Surrogate-model predictions

Crystal  Functional  Remark  Work of separation [J/m²]
ScPdSb(110) covered by titanium carbide (100)  ML-predicted r2SCAN+rVV10  this method failed a lab check: work of separation  1.68
molybdenum trioxide (100) covered by tungsten disilicide (110)  ML-predicted r2SCAN+rVV10  this method failed a lab check: work of separation  1.73
P4/mmm FePt(101) on P4/mmm MnAl(001)  ML-predicted r2SCAN+rVV10  -  4.13
P4/mmm MnPd(101) on F-43m BAs(110)  ML-predicted r2SCAN+rVV10  this method failed a lab check: work of separation  2.11
P63/mmc Ti(10-10) on R-3m NaHF2(01-12)  ML-predicted r2SCAN+rVV10  this method failed a lab check: work of separation  0.86
tetragonal lead titanate (210) covered by BaNb7O9(001)  ML-predicted r2SCAN+rVV10  this method failed a lab check: work of separation  1.6
Ni3Sn4(100) covered by niobium-germanium(100)  ML-predicted r2SCAN+rVV10  -  3.76
α-W(100) covered by TiTc(110)  ML-predicted r2SCAN+rVV10  -  5.63
SiC2N4(100) covered by lutetium(10-11)  ML-predicted r2SCAN+rVV10  this method failed a lab check: work of separation  2.66
potassium tetrachloropalladate(II) (100) covered by palladium monosilicide (101)  ML-predicted r2SCAN+rVV10  this method failed a lab check: work of separation  0.4
P21/m MoTe2(001) on Im-3m Ra(100)  ML-predicted r2SCAN+rVV10  -  0.96
magnesium cyanamide (01-12) covered by Ti2AlC(0001)  ML-predicted r2SCAN+rVV10  this method failed a lab check: work of separation  1.76